## BiVO4(010) (C2/c) on top of Bi12GeO20(100) (I23)
ML-r2SCAN+rVV10 with HSE06 band edges results
valence band offset ΔEv (positive if lower in Bi12GeO20): -0.2 eV

## CsF(110) (Fm-3m) on top of Gd3Ga5O12(110) (Ia-3d)
ML-r2SCAN+rVV10 with HSE06 band edges results
remark: 4f levels left out
valence band offset ΔEv (positive if lower in Gd3Ga5O12): -1.4 eV

## KI(100) (Fm-3m) on top of GeS(100) (Pnma)
ML-r2SCAN+rVV10 with HSE06 band edges results
valence band offset ΔEv (positive if lower in GeS): -1.0 eV

## Fm-3m SrSe(100) on Fd-3m Si(100), fit 3
ML-r2SCAN+rVV10 with HSE06 band edges results
valence band offset ΔEv (positive if lower in Si): -1.6 eV